ML-DFT-r2SCAN gives amorphous Te75Bi18W7 oxide (remark: a learned potential made the glass) a static dielectric constant of 24.6.
ML-DFT-r2SCAN predicts that amorphous tungsten-tellurium-selenium (48 at.% W, 8 at.% Te and 44 at.% Se) (remark: a learned potential made the glass) has a static dielectric constant of 16.1.
ML-DFT-r2SCAN gives amorphous Si₂₈.₁Ca₃.₉Y₃.₂O₆₄.₉ (remark: a learned potential made the glass) a static dielectric constant of 5.75.
ML-DFT-r2SCAN gives amorphous vanadium-selenium (7 at.% V and 93 at.% Se) (remark: a learned potential made the glass) a static dielectric constant of 8.9.
ML-DFT-r2SCAN gives amorphous Sn61W23Al16 oxide (remark: a learned potential made the glass) a static dielectric constant of 13.0.
ML-DFT-r2SCAN gives amorphous Sn₂₇.₉Zn₃.₄Si₃.₁O₆₅.₅ (remark: a learned potential made the glass) a static dielectric constant of 13.8.
ML-DFT-r2SCAN predicts that amorphous Pb75Cu25 oxide (remark: a learned potential made the glass) has a static dielectric constant of 18.5.
ML-DFT-r2SCAN predicts that amorphous Si₂₄.₂La₆.₃K₃.₇Mg₃O₆₂.₈ (remark: a learned potential made the glass) has a static dielectric constant of 7.8.
ML-DFT-r2SCAN gives amorphous IGTO (In:Ga:Sn = 51:37:12) (remark: a learned potential made the glass) a static dielectric constant of 14.5.
ML-DFT-r2SCAN predicts that amorphous Sc62Ta38 oxide (remark: a learned potential made the glass) has a static dielectric constant of 20.6.
ML-DFT-r2SCAN gives amorphous (Si₀.₆₂Te₀.₃₈)O₂ (remark: a learned potential made the glass) a static dielectric constant of 8.1.
ML-DFT-r2SCAN gives amorphous Si₁₈.₄B₁₂.₁P₄.₂O₆₅.₃ (remark: a learned potential made the glass) a static dielectric constant of 3.78.